Surrogate-model predictions

the hexagonal tungsten mononitride (0001)/tetragonal molybdenum dioxide (101) interface was studied in ML-estimated r2SCAN+rVV10, where its ideal work of separation equals 3.72 J m⁻².
Within ML-estimated r2SCAN+rVV10, Cmcm YGe3(001) on Fm-3m YN(100) (remark: this method failed a lab check: work of separation) is found to have an ideal work of separation of 1.18 J m⁻².
Within ML-estimated r2SCAN+rVV10, the hexagonal rhenium(10-10)/hexagonal Ta3AlC2(0001) interface is found to have an ideal work of separation of 6.01 J m⁻².
Within ML-estimated r2SCAN+rVV10, the hexagonal Pm(0001)/6H silicon carbide (0001)B interface (remark: this method failed a lab check: work of separation) is found to have an ideal work of separation of 4.2 J m⁻².
Within ML-estimated r2SCAN+rVV10, the orthorhombic scandium(III) sulfide (001)/monoclinic Cu2SiS3(010) interface is found to have an ideal work of separation of 1.24 J m⁻².
the cubic PtSn2(111)/pyrite cobalt disulfide (100) interface was studied in ML-estimated r2SCAN+rVV10, where its ideal work of separation equals 0.86 J m⁻².
the cubic scandium dodecaboride (110)/cubic vanadium dihydride (111) interface was studied in ML-estimated r2SCAN+rVV10, where its ideal work of separation equals 2.78 J m⁻².
Within ML-estimated r2SCAN+rVV10, P-62m TaN(11-20) on P42/mnm GeO2(100) (remark: this method failed a lab check: work of separation) is found to have an ideal work of separation of 1.82 J m⁻².
Within ML-estimated r2SCAN+rVV10, the hexagonal tungsten carbide (10-10)/orthorhombic Sr3P4(010) interface (remark: this method failed a lab check: work of separation) is found to have an ideal work of separation of 1.71 J m⁻².
C2/c LiTa3O8(010) on F-43m ScPdSb(110) was studied in ML-estimated r2SCAN+rVV10, where its ideal work of separation equals 1.13 J m⁻².
the cubic ZrMo2(110)/cementite-type Cr3C(011) interface was studied in ML-estimated r2SCAN+rVV10, where its ideal work of separation equals 6 J m⁻².
the hafnium(0001)/O-terminated delafossite-type PtCoO2(0001) interface was studied in ML-estimated r2SCAN+rVV10 (remark: this method has passed no lab check, and failed one on pairs that react), where its ideal work of separation equals 5.91 J m⁻².
Within ML-estimated r2SCAN+rVV10, the orthorhombic antiperovskite Ba3GeO(010)/tetragonal Sr4As2O(001) interface is found to have an ideal work of separation of 0.71 J m⁻².
Fm-3m Ag(111) on Pnna BiNbO4(010) was studied in ML-estimated r2SCAN+rVV10 (remark: this method failed a lab check: work of separation), where its ideal work of separation equals 0.5 J m⁻².
Im-3m Na(110) on P63/mmc Dy(10-11) was studied in ML-estimated r2SCAN+rVV10, where its ideal work of separation equals 0.9 J m⁻².
Within ML-estimated r2SCAN+rVV10, the hexagonal YCu5(0001)/CsCl-type YbPd(111) interface is found to have an ideal work of separation of 3.27 J m⁻².